Machine-learning estimates, not calculations

- cubic HfW2(100)/cubic Ir2P(100) interface: ML-predicted r2SCAN+rVV10 work of separation 6.47 J m⁻²
- P6/mmm HfB2(10-11) on Fd-3m ScNi2(111): ML-predicted r2SCAN+rVV10 work of separation 4.16 J m⁻²